ML estimates for real and hypothetical materials (not first-principles results):

Calculations on Rb2PuCl6 (space group Ima2, No. 46) with ML-r²SCAN+U yield a distance to the next valence band of its spin of 0.03 eV.
With ML-r²SCAN+rVV10, we obtain for GeO2(110) (rutile structure) with a Mg(0001) overlayer (remark: this method failed a lab check) a contact angle of 3 degrees.